Estimated by a model fitted to DFT

P63/mmc Ru(10-10) on I4/m Nb21S8(100) was studied in surrogate r2SCAN+rVV10, where its work of separation equals 4.5 J/m².
cubic TaC (100) with a cubic HfC (100) overlayer was studied in surrogate r2SCAN+rVV10, where its work of separation equals 4.3 J/m².
Within surrogate r2SCAN+rVV10, cubic CsPbBr3 (100) with a cubic TaRuSb (110) overlayer is found to have a work of separation of 1.2 J/m².
hexagonal ZrTe (10-11) with a cubic ZrRh3 (100) overlayer was studied in surrogate r2SCAN+rVV10, where its work of separation equals 3.8 J/m².
tetragonal BaWO4 (112) with a monoclinic As2Te3 (001) overlayer was studied in surrogate r2SCAN+rVV10, where its work of separation equals 0.3 J/m².
Within surrogate r2SCAN+rVV10, orthorhombic SrNbO3 (010) with a cubic Ti3InN (100) overlayer is found to have a work of separation of 4 J/m².
Within surrogate r2SCAN+rVV10, hexagonal WN (0001) with a cubic Fe3Si (111) overlayer is found to have a work of separation of 5.4 J/m².
hexagonal ScB2 (10-11) with a cubic ScNi2 (111) overlayer was studied in surrogate r2SCAN+rVV10, where its work of separation equals 3.8 J/m².
Within surrogate r2SCAN+rVV10, tetragonal V3S (110) with a cubic NdTe (100) overlayer is found to have a work of separation of 1.7 J/m².
Within surrogate r2SCAN+rVV10, tetragonal Ba3SiO5 (001) with a monoclinic BiVO4 (010) overlayer is found to have a work of separation of 1.3 J/m².
6H SiC (0001)A with a hexagonal GaN (10-10) overlayer was studied in surrogate r2SCAN+rVV10, where its work of separation equals 3.9 J/m².
cubic GaP (110) with a tetragonal TiGa3 (001) overlayer was studied in surrogate r2SCAN+rVV10 (remark: this method failed a lab check: work of separation), where its work of separation equals 1.8 J/m².
Within surrogate r2SCAN+rVV10, hexagonal NbB2 (11-20) with a cubic Ta (110) overlayer is found to have a work of separation of 5 J/m².
Within surrogate r2SCAN+rVV10, tetragonal W2B (001) with a cubic Li (100) overlayer is found to have a work of separation of 2.3 J/m².
tetragonal Fe2B (101) with a cubic Pd (111) overlayer was studied in surrogate r2SCAN+rVV10, where its work of separation equals 3.9 J/m².
trigonal ZrSe2 (0001) with a hexagonal CdBr2 (0001) overlayer was studied in surrogate r2SCAN+rVV10, where its work of separation equals 0.2 J/m².
Within surrogate r2SCAN+rVV10, Ag (001) on C40-type VSi2 (11−21) (remark: this method has passed no lab check, and failed one on pairs that react) is found to have a work of separation of 2.1 J/m².
P63/mmc Os(10-11) on Pnma BaCu2Se2(001) was studied in surrogate r2SCAN+rVV10 (remark: this method failed a lab check: work of separation), where its work of separation equals 3.1 J/m².
rhombohedral RbDyO2 (0001) with a cubic NdN (100) overlayer was studied in surrogate r2SCAN+rVV10, where its work of separation equals 0.2 J/m².
Within surrogate r2SCAN+rVV10, tetragonal NbIr (100) with a tetragonal WSi2 (101) overlayer is found to have a work of separation of 4.7 J/m².
Within surrogate r2SCAN+rVV10, Cr(110) on LaGaO3(010) (orthorhombic perovskite structure) (remark: this method failed a lab check: a work of adhesion's change between two substrates) is found to have a work of separation of 3 J/m².
Within surrogate r2SCAN+rVV10, P4/mbm V3B2(100) on Fm-3m NaBr(100) (remark: this method failed a lab check: work of separation) is found to have a work of separation of 1 J/m².
Within surrogate r2SCAN+rVV10, hexagonal YB2 (10-11) with a cubic DyH2 (111) overlayer is found to have a work of separation of 1.8 J/m².
La(001) on Li2SiO3(100) (lithium metasilicate structure) was studied in surrogate r2SCAN+rVV10 (remark: this method failed a lab check: a work of adhesion's change between two substrates), where its work of separation equals 0.7 J/m².